Crystal; Symmetry; System; Method; Surface energy [J/m2]
(3-2-12) CrW6P7 surface; R-3; -; ML-DFT (r2SCAN); 1.8
(101) BiInSe3 surface; Pnma; -; ML-r2SCAN+rVV10; 0.4
(201) Nb2VIr surface; P4_2/mmc; -; ML-DFT (r2SCAN); 2.9
(110) La8Ru2Rh3 surface; C2/m; -; ML-DFT (r2SCAN); 0.7
TiMg2; P6/mmm; (11-22) surface; ML-DFT (r2SCAN); 1.2
(12-38) SrCaAgF5 surface; R-3m; -; ML-DFT (r2SCAN); 0.4
(310) Pr3Pd3Se4 surface; I-43d; -; ML-DFT (r2SCAN); 0.8
(100) Sr3Ga4O9 surface; Cmm2; -; ML-DFT (r2SCAN); 1.2